Formula; Space group; Theory; Elastic constant (C13) [GPa]
Pd₁₀H₁₈Te₄Ag; Cc; ML-r2SCAN+rVV10; 50
MoMnB₂; Pm; ML-r2SCAN; 141
Co₂Rb₆O₇; P1; ML-r2SCAN+U; 23
SrCa5Te3Se3; C2/m; ML-r2SCAN+rVV10; 29
PdNiSr₂Sb₄; Amm2; ML-r2SCAN; 49
CaCrO(SmO3); P2; ML-r2SCAN; 114
Fe₂ZrCrSi₂C; Cm; ML-r2SCAN; 94
SnZn₂Ti₃; Cmmm; ML-r2SCAN; 78
Mo₃Sr₂O₈; P1̄; ML-r2SCAN+U; 85
Rh₃Pt₂Sn₉ZnMg₃; P4/mmm; ML-r2SCAN; 74
TaFeP₉Pt; P3m1; ML-r2SCAN; 74
AlPtPdMg; P4/mmm; ML-r2SCAN; 136
Nb5AuS10; P4/nmm; ML-r2SCAN; 27
Ti₂HfB₄; Immm; ML-r2SCAN; 95
KLi₃CuC₆O₁₂; C2/c; ML-r2SCAN+U; 21
VNi3As2; Pmc21; ML-r2SCAN; 120
LaGa₂B₄Mo₂; P1̄; ML-r2SCAN; 84
YC₁₂; P6/mmm; ML-r2SCAN+rVV10; 23
Zn₂Tb₅As; I4/mcm; ML-r2SCAN; 49
SrCaZnAs2; Cmc21; ML-r2SCAN+rVV10 and r2SCAN; 28
Co₄Ti₃TaY₂; R3m; ML-r2SCAN; 86
Ga₄InPd₃Ca₂; P4̄m2; ML-r2SCAN; 78
In₂Pd₉Sb; P4/mmm; ML-r2SCAN; 144
Bi₄Y₂CSe₂O₃; C2/m; ML-r2SCAN; 23
CuZnHf₆; P4/mmm; ML-r2SCAN; 88
OsHoB₄; Pbam; ML-r2SCAN; 112
PbTlAl₁₅Ba₉Cs; Fdd2; ML-r2SCAN; 18
Ni₆Ga₄Al₁₁La₈; P222₁; ML-r2SCAN; 49
Sr3CuOsO6; C2/c; ML-r2SCAN+U; 72
ScAgO₂; P6₃/mmc; ML-r2SCAN+U; 79
FeNiSrF₇; Cc; ML-r2SCAN+U and HSE06; 48
LaAgSnSb2Rh3; P-4m2; ML-r2SCAN; 110